Calculated results with some random noise added

ZrSiO4 (I41/amd), F migration by the vacancy mechanism, zircon-type, on O's site, paired with a vacancy of O, charge +1 / approximate r2SCAN (remark: At the highest saddle the closed shell isn't the lowest electronic state) / migration barrier (in all three dimensions): 4.55 eV
wurtzite aluminium nitride, N interstitial next to Ga incorporated on the Al sublattice (N<sub>i</sub>–Ga<sub>Al</sub>) / approximate HSE06 / transition level above valence band (+3/+2): 0.02 eV
zinc-blende ZnS (F-43m, cubic), interstitial Br diffusion, +1 charge state / approximate r2SCAN / migration barrier (in all three dimensions): 0.9 eV
HfZrO4 (Pc), Si on Hf's site next to W on Hf's site, an ordered alloy / approximate HSE06 / binding energy (positive if they attract) (Si_Hf(0) + W_Hf(+2) → Si_Hf–W_Hf(+2)): 0.29 eV
monoclinic HfO2 (P21/c), Lu on Hf's site next to interstitial Li / approximate HSE06 (remark: some electrons of Lu_Hf–Li_i(-1) may be the host's own; some electrons of Lu_Hf–Li_i(-2) may be the host's own) / transition level above valence band (-1/-2): 6.74 eV
monoclinic zirconium oxide, O vacancy next to Ga incorporated on the Zr sublattice (V<sub>O</sub>–Ga<sub>Zr</sub>) / approximate HSE06 / binding energy (positive if they attract) (Ga_Zr(0) + v_O(+2) → Ga_Zr–v_O(+2)): 0.42 eV
La2O3 (P-3m1), Ge migration by the vacancy mechanism, hexagonal, on La's site, paired with a vacancy of La, charge -2 / approximate r2SCAN (remark: The lowest form's or the saddle's largest moves, in the smaller cell and then in HSE06, add up to over 0.8 Å, so HSE06's value is less sure) / migration barrier (within the (0 0 1) plane): 1.44 eV
wurtzite GaN (P63mc), C on Ga's site next to interstitial H / approximate HSE06 / transition level below conduction band (+2/0): 1.95 eV
SiO2 (P3221), Pt migration by the interstitial mechanism, α-quartz, charge +2 / approximate r2SCAN / migration barrier (along [0 0 1]): 0.87 eV
α-quartz germanium oxide (P3<sub>1</sub>21, trigonal), interstitial Li diffusion, +1 charge state / approximate r2SCAN / migration barrier (along [0 0 1]): 0.49 eV
4H-carborundum (P6<sub>3</sub>mc, hexagonal), V<sub>Si</sub>-mediated Te<sub>Si</sub> diffusion, -2 charge state / approximate r2SCAN / migration barrier (within the (0 0 1) plane): 4.1 eV
c-elemental silicon, C interstitial next to a substitutional Zn impurity (C<sub>i</sub>–Zn<sub>Si</sub>) / approximate HSE06 (remark: Zn_Si–C_i(+1) can rearrange into a lower defect; Zn_Si–C_i(+1) has rearranged away from the named sites; the host may rearrange around Zn_Si–C_i(+1); Zn_Si–C_i(0) can rearrange into a lower defect; Zn_Si–C_i(0) has rearranged away from the named sites; the host may rearrange around Zn_Si–C_i(0); Zn_Si–C_i can rearrange into a lower defect) / transition level above valence band (+1/0): 0.51 eV
Al2O3 (C2/m), S migration by the interstitial mechanism, θ-phase, charge 0 / approximate HSE06 / migration barrier (along [0 1 0]): 0.08 eV
cubic Sc2O3 (Ia-3), Al on Sc's site next to a vacancy of O / approximate HSE06 / binding energy (positive if they attract) (Al_Sc(0) + v_O(+1) → Al_Sc–v_O(+1)): 0.04 eV
beta-gallia, O interstitial next to Hf incorporated on the Ga sublattice (O<sub>i</sub>–Hf<sub>Ga</sub>) / approximate HSE06 / binding energy (positive if they attract) (Hf_Ga(+1) + O_i(0) → Hf_Ga–O_i(+1)): 0.38 eV
bixbyite indium sesquioxide (Ia-3, cubic), Sn incorporated on the In sublattice next to C incorporated on the O sublattice (Sn<sub>In</sub>–C<sub>O</sub>) / approximate HSE06 (remark: C_O–Sn_In(+7) has rearranged away from the named sites; C_O–Sn_In(+7) may not be converged; C_O(+6) may not be converged) / binding energy (positive if they attract) (C_O(+6) + Sn_In(+1) → C_O–Sn_In(+7)): -2.53 eV